Estimates, from a fitted model

Columns: ML-estimated high-frequency dielectric constant; ML-estimated formation enthalpy [eV/atom]; ML-estimated bulk modulus B [GPa]; ML-estimated heat conductivity [W/(m K)]; ML-estimated band gap [electron-volts]
MgAs2, 8.7 -0.41 41.1 3.98 1.6
Tb0.01Yb0.99VO4, 3.90 -3.14 143 4.27 3.8
SmGaO3 (Pnma, orthorhombic), 4.18 -3.09 185 6.0 4.9
Zn2SbS4, 6.2 -0.67 32.3 1.32 2.3
Zn3SO6 (P3121, trigonal), 2.88 -1.76 72 2.51 5.1
KEu4(GaN2)3, 7.1 -0.95 93 3.92 1.2
CaSc2La2O7, 4.27 -3.81 148 2.30 5.6
Mn4In2GeO11, 4.80 -1.99 175 3.27 2.1
MgMnCl6 (R-3, rhombohedral), 4.36 -1.42 22.7 1.52 1.8
Cs2In3Ag13Te6Se6, 8.0 -0.38 33.4 0.203 0.9
Cs3LiGaAg21S14, 6.4 -0.41 43.1 0.246 1.5
CuIn0.9Ga0.1Te2 (I-42d, tetragonal), 9.8 -0.33 43.0 3.57 1.0
Ca2FeInO5, 4.19 -2.49 130 5.6 2.2
RbMnCl3, 2.86 -1.93 24.1 1.17 5.4
CrF6 (P-3m1, trigonal), 2.71 -2.03 11.5 1.58 3.1
MgNb2Pb3Se9, 11.1 -0.75 40.3 0.57 1.0
CsI0.97F0.03, 3.01 -1.83 12.7 0.87 6.0
ZrNF, 5.2 -2.80 167 6.5 3.1
Be2CoTe7ICl6, 6.1 -0.64 20.9 0.81 1.6
In1.25As0.75Te0.3, 12.7 -0.28 51 3.64 0.34
SmMnTlF6, 2.59 -3.27 57 1.17 4.8
Sr2Zn2Fe12O22 (R-3m, rhombohedral), 5.3 -1.91 174 4.86 1.8
ScBr3, 3.78 -1.99 15.5 1.70 4.0
Cl2O, 3.81 0.02 8.8 2.39 2.8